Machine-learning estimates for possibly hypothetical materials (not calculations)

Calculations on ZnNb15N16 (Fmm2, No. 42) with ML-DFT (r2SCAN) yield a total DOS at the Fermi energy of 0.228 per eV per atom. Calculations on CoPd5Pb2Si2Se4 (P-4m2, No. 115) with ML-DFT (r2SCAN) yield a total DOS at the Fermi energy of 0.211 per eV per atom. Calculations on Hf2PNi (P63/mmc) with ML-DFT (r2SCAN) yield a total DOS at the Fermi energy of 0.586 per eV per atom. Calculations on Sr2Zn3IrMg4 (P4mm, No. 99) with ML-DFT (r2SCAN) yield a total DOS at the Fermi energy of 0.530 per eV per atom. Calculations on MgScSe (Cm) with ML-DFT (r2SCAN) yield a total DOS at the Fermi energy of 0.354 per eV per atom. With ML-r2SCAN+rVV10, we obtain for Cs3PaCe2Te6 (C2/m, No. 12) a total DOS at the Fermi energy of 0.67 per eV per atom. Calculations on Ba3InAs2Os2Rh3 (R-3m) with ML-DFT (r2SCAN) yield a total DOS at the Fermi energy of 0.555 per eV per atom. With ML-DFT (r2SCAN), we obtain for MnAl3GaCoSi2 (P2_1, No. 4) a total DOS at the Fermi energy of 0.225 per eV per atom. With ML-DFT (r2SCAN), we obtain for Zr4P (P-6m2) a total DOS at the Fermi energy of 0.76 per eV per atom. With ML-DFT (r2SCAN), we obtain for Ca2La4In3Rh7 (P42/mmc) a total DOS at the Fermi energy of 0.444 per eV per atom. With ML-DFT (r2SCAN), we obtain for PdAuF4 (C2/c, No. 15) a total DOS at the Fermi energy of 0.278 per eV per atom. With ML-DFT (r2SCAN), we obtain for HfVGe2 (Pbam, No. 55) a total DOS at the Fermi energy of 0.425 per eV per atom. With ML-r2SCAN+rVV10, we obtain for Li4Ba3As4 (Immm) a total DOS at the Fermi energy of 0.064 per eV per atom. With ML-DFT (r2SCAN), we obtain for SrU9Ag2 (I41/amd) a total DOS at the Fermi energy of 1.34 per eV per atom. Calculations on Ca5Co6Ge6 (P3m1, No. 156) with ML-DFT (r2SCAN) yield a total DOS at the Fermi energy of 0.498 per eV per atom. Calculations on TiNb3Te6 (P6_322, No. 182) with ML-r2SCAN+rVV10 yield a total DOS at the Fermi energy of 0.245 per eV per atom.